Estimated by a model fitted to DFT

surrogate r2SCAN+rVV10 run on SrCaSn(001) (Pnma) with a Cu₃Al(001) (Pmmn) overlayer (remark: this method failed a lab check: work of separation) finished: work of separation (WoS) = 1.7 J/m²
surrogate r2SCAN+rVV10 run on SnF₃(111) (Fm-3m) with a CaSnO₃(01-12) (R-3) overlayer finished: work of separation (WoS) = 1.2 J/m²
surrogate r2SCAN+rVV10 run on YSe(100) (Fm-3m) with a Hf₂Si(101) (I4/mcm) overlayer finished: work of separation (WoS) = 1.9 J/m²
surrogate r2SCAN+rVV10 run on BeAl₂O₄(100) (Pnma) with a CoF₂(101) (P4₂/mnm) overlayer finished: work of separation (WoS) = 1.8 J/m²
surrogate r2SCAN+rVV10 run on BiVO₄(010) (C2/c) with a Mo₃Te₄(10-11) (R-3) overlayer (remark: this method failed a lab check: work of separation) finished: work of separation (WoS) = 0.6 J/m²
surrogate r2SCAN+rVV10 run on YB₁₂(100) (Fm-3m) with a NdGa₂(0001) (P6/mmm) overlayer finished: work of separation (WoS) = 3.1 J/m²
surrogate r2SCAN+rVV10 run on OsSb₂(010) (Pnnm) with a ZnCr₂O₄(111) (Fd-3m) overlayer finished: work of separation (WoS) = 1.2 J/m²
surrogate r2SCAN+rVV10 run on NdGaO₃(110) (Pnma) with a TaO₂(100) (P4₂/mnm) overlayer (remark: this method failed a lab check: work of separation) finished: work of separation (WoS) = 1.7 J/m²
surrogate r2SCAN+rVV10 run on Ar(110) (Fm-3m) with an Ag(111) (Fm-3m) overlayer (remark: this method failed a lab check: work of separation) finished: work of separation (WoS) = 0.2 J/m²
surrogate r2SCAN+rVV10 run on ScRh₃(100) (Pm-3m) with a V₂AlC(0001) (P6₃/mmc) overlayer finished: work of separation (WoS) = 5.9 J/m²
surrogate r2SCAN+rVV10 run on film of CoAl(110) on fluorite-structured CaF₂(110) (remark: this method failed a lab check: a work of adhesion's change between two substrates) finished: interfacial cleavage energy = 0.6 J/m²
surrogate r2SCAN+rVV10 run on P63/mmc Ti2AlN(0001) on Fd-3m MgIn2S4(100) (remark: this method failed a lab check: work of separation) finished: work of separation (WoS) = 2.9 J/m²
surrogate r2SCAN+rVV10 run on I41/amd WB(112) on Cmce Ba2PdF6(100) (remark: this method failed a lab check: work of separation) finished: work of separation (WoS) = 1.6 J/m²
surrogate r2SCAN+rVV10 run on WC(11-20) (P-6m2) with a Nb(110) (Im-3m) overlayer finished: work of separation (WoS) = 5 J/m²
surrogate r2SCAN+rVV10 run on film of Ti(0001) on Co2Si-structured Ni₂Si(101) (remark: this method has passed no lab check, and failed one on pairs that react) finished: interfacial cleavage energy = 4.7 J/m²
surrogate r2SCAN+rVV10 run on AuSn(10-10) (P6₃/mmc) with a CoSi₂(111) (Fm-3m) overlayer finished: work of separation (WoS) = 1.6 J/m²